{"formula": "LiTl2YCl6", "sg": "P21/c", "xc": "ML-r²SCAN+rVV10", "mh [m0]": 1.96}
{"formula": "Rb2SrP2O7", "sg": "C2/c", "xc": "ML-r2SCAN", "mh [m0]": 8.3}